Surrogate-model predictions

Crystal, Space group, Case, Theory, Result
BN, P63/mmc, "Cl on N moving with a neighbouring V_N with charge +3, hexagonal", ML-estimated r2SCAN, hopping barrier for long-range diffusion 5.22 eV
InP, F-43m, "N interstitial, q = -3, zinc-blende", ML-predicted r2SCAN, migration barrier 1.63 eV
GeO2, P42/mnm, "0 state of interstitial Cr atoms, rutile", ML-predicted r2SCAN, migration enthalpy 0.64 eV
SiC, -, "S_i in the -2 charge state, 3C", surrogate r2SCAN, kinetic barrier to long-range diffusion 1.81 eV